At the ML-r²SCAN level, PdV on amorphous SiO2 (remark: a learned potential made the glass; this method failed a lab check) shows an effective work function (EWF) of 4.37 eV. According to ML-r²SCAN, crystalline Hf3Ti on amorphous HfSiO4 (remark: a learned potential made the glass; this method failed a lab check) has an effective work function (EWF) of 3.89 eV. At the ML-r²SCAN level, a-ZrO2 covered by Mo3Cd (remark: a learned potential made the glass; this method failed a lab check) shows an effective work function (EWF) of 3.95 eV. At the ML-r²SCAN level, a-HfSiO4 covered by PtTc (remark: a learned potential made the glass; this method failed a lab check) shows an effective work function (EWF) of 4.92 eV. At the ML-r²SCAN level, crystalline Y on amorphous ZrO2 (remark: a learned potential made the glass; this method failed a lab check) shows an effective work function (EWF) of 3.51 eV. According to ML-r²SCAN, CuAg on amorphous Al2O3 (remark: a learned potential made the glass; this method failed a lab check) has an effective work function (EWF) of 4.07 eV. At the ML-r²SCAN level, Al3Au on amorphous Al2O3 (remark: a learned potential made the glass; this method failed a lab check) shows an effective work function (EWF) of 3.65 eV. At the ML-r²SCAN level, a-SiO2 covered by Ca3Pt (remark: a learned potential made the glass; this method failed a lab check) shows an effective work function (EWF) of 2.96 eV. According to ML-r²SCAN, a-HfO2 covered by crystalline MoOs, interfacial oxygen 2 nm⁻² (remark: a learned potential made the glass; this method failed a lab check) has an effective work function (EWF) of 4.45 eV. At the ML-r²SCAN level, a-HfSiO4 covered by crystalline Si3HfN4, interfacial oxygen 7 nm⁻² (remark: a learned potential made the glass; this method failed a lab check) shows an effective work function (EWF) of 4.78 eV. According to ML-r²SCAN, a-ZrO2 covered by largely disordered BaW (remark: a learned potential made the glass; this method failed a lab check) has an effective work function (EWF) of 3.47 eV. According to ML-r²SCAN, a-HfSiO4 covered by NbSr (remark: a learned potential made the glass; this method failed a lab check) has an effective work function (EWF) of 3.64 eV. At the ML-r²SCAN level, a-ZrO2 covered by crystalline W3ZrN4 (remark: a learned potential made the glass; this method failed a lab check) shows an effective work function (EWF) of 4.24 eV. According to ML-r²SCAN, a-ZrO2 covered by Tc3Ba (remark: a learned potential made the glass; this method failed a lab check) has an effective work function (EWF) of 3.56 eV. At the ML-r²SCAN level, a-SiO2 covered by crystalline Re (remark: a learned potential made the glass; this method failed a lab check) shows an effective work function (EWF) of 4.55 eV. At the ML-r²SCAN level, BiTi on amorphous ZrO2 with 2 O/nm² between them (remark: a learned potential made the glass; this method failed a lab check) shows an effective work function (EWF) of 3.73 eV. At the ML-r²SCAN level, a-Al2O3 covered by crystalline Nb3Hf, interfacial oxygen 2 nm⁻² (remark: a learned potential made the glass; this method failed a lab check) shows an effective work function (EWF) of 3.83 eV. At the ML-r²SCAN level, AlAu on amorphous ZrO2 with 2 O/nm² between them (remark: a learned potential made the glass; this method failed a lab check) shows an effective work function (EWF) of 3.80 eV. According to ML-r²SCAN, a-SiO2 covered by Ir3Au (remark: a learned potential made the glass; this method failed a lab check) has an effective work function (EWF) of 4.77 eV. According to ML-r²SCAN, V3Ba on amorphous HfO2 (remark: a learned potential made the glass; this method failed a lab check) has an effective work function (EWF) of 3.31 eV. At the ML-r²SCAN level, a-HfSiO4 covered by crystalline TiC, interfacial oxygen 4.5 nm⁻² (remark: a learned potential made the glass; this method failed a lab check) shows an effective work function (EWF) of 3.91 eV. At the ML-r²SCAN level, a-Al2O3 covered by AgMn (remark: a learned potential made the glass; this method failed a lab check) shows an effective work function (EWF) of 4.06 eV. At the ML-r²SCAN level, a-Al2O3 covered by La3In, interfacial oxygen 7 nm⁻² (remark: a learned potential made the glass; this method failed a lab check) shows an effective work function (EWF) of 3.26 eV. At the ML-r²SCAN level, a-ZrO2 covered by Ba3Cd (remark: a learned potential made the glass; this method failed a lab check) shows an effective work function (EWF) of 3.54 eV. At the ML-r²SCAN level, a-HfO2 covered by Pt3Bi (remark: a learned potential made the glass; this method failed a lab check) shows an effective work function (EWF) of 4.58 eV. According to ML-r²SCAN, a-SiO2 covered by CoTl (remark: a learned potential made the glass; this method failed a lab check) has an effective work function (EWF) of 3.76 eV. According to ML-r²SCAN, crystalline HfTi on amorphous Al2O3 (remark: a learned potential made the glass; this method failed a lab check) has an effective work function (EWF) of 3.60 eV. According to ML-r²SCAN, a-HfO2 covered by crystalline Sn3InC4 (remark: a learned potential made the glass; this method failed a lab check) has an effective work function (EWF) of 4.09 eV. According to ML-r²SCAN, a-HfSiO4 covered by crystalline HfC (remark: a learned potential made the glass; this method failed a lab check) has an effective work function (EWF) of 4.71 eV. According to ML-r²SCAN, a-HfO2 covered by Mg3Si (remark: a learned potential made the glass; this method failed a lab check) has an effective work function (EWF) of 3.24 eV. At the ML-r²SCAN level, a-SiO2 covered by Ga3Ir (remark: a learned potential made the glass; this method failed a lab check) shows an effective work function (EWF) of 4.10 eV. According to ML-r²SCAN, a-ZrO2 covered by crystalline Pt3Ni, interfacial oxygen 7 nm⁻² (remark: a learned potential made the glass; this method failed a lab check) has an effective work function (EWF) of 6.09 eV.